Estimated by a model fitted to DFT

| Formula | Theory | Remark | Ideal work of separation (W_sep) [J m-2] |
|---|---|---|---|
| cubic Laves phase LuIr2 (111)/orthorhombic Al4CO4 (110) interface | ML-estimated r2SCAN+rVV10 | this method failed a lab check: work of separation | 2.08 |
| Pnnm CuSe2(001) on Pnma TiB(101) | ML-estimated r2SCAN+rVV10 | - | 4.24 |
| cubic RhSi (111)/β-DyH2 (111) interface | ML-estimated r2SCAN+rVV10 | - | 2.98 |
| trigonal Er2O2Se (0001)/β-BaCu4S3 (010) interface | ML-estimated r2SCAN+rVV10 | - | 0.47 |
| orthorhombic Ag2BaSnS4 (010)/orthorhombic AgCuS (010) interface | ML-estimated r2SCAN+rVV10 | - | 0.74 |
| cubic Nb3Ge (111)/tetragonal Ba4As2O (001) interface | ML-estimated r2SCAN+rVV10 | this method failed a lab check: work of separation | 1.43 |
| orthorhombic GeAsSe (001)/NaCl-type NaI (100) interface | ML-estimated r2SCAN+rVV10 | - | 0.2 |
| hexagonal Be (0001)/hexagonal Co (0001) interface | ML-estimated r2SCAN+rVV10 | - | 4.54 |